| Formula | Symmetry | Case | Method | Remark | Result |
|---|---|---|---|---|---|
| In0.25Ga0.75As0.1875Sb0.8125/In0.625Al0.375As0.5625Sb0.4375 heterojunction (substrate: InAs(110)) | - | - | ML-HSE06+SOC | this method failed a lab check | Ec(In0.625Al0.375As0.5625Sb0.4375) - Ec(In0.25Ga0.75As0.1875Sb0.8125) 0.04 eV |
| glassy Cu21H37O13Zr29 (2.318 g/cm3) | - | - | ML-r²SCAN | a learned potential made the glass | DC dielectric constant 18.3 |
| B2 O6 Sr3 | I4/mmm, tetragonal | - | ML-r²SCAN, without spin-orbit coupling, over all directions | - | electron effective mass 0.58 m0 |
| cadmium tin diarsenide | I-42d, tetragonal | (112) surface plane | ML-r²SCAN | - | surface energy 0.60 J/m² |